Estimated by a model fitted to DFT

Fm-3m Al(100) on P63/mmc Be(0001) / estimated r2SCAN+rVV10 / interfacial work of separation 2.25 J/m^2
NiAl(111) grown on cubic ZrO2(111) / estimated r2SCAN+rVV10 (remark: this method failed a lab check: work of separation) / interfacial work of separation 1.44 J/m^2
Ca2SiO4(110) grown on CaNb2O4(011) / estimated r2SCAN+rVV10 / interfacial work of separation 1.32 J/m^2
Ru(10-11) grown on BaAg5(11-21) / estimated r2SCAN+rVV10 / interfacial work of separation 2.74 J/m^2